Approximate values from a learned model for materials that may not exist.

ML-r2SCAN run on MgMo (Cmmm) finished: average imaginary part of the interband relative permittivity (800–2500 nm) = 26.0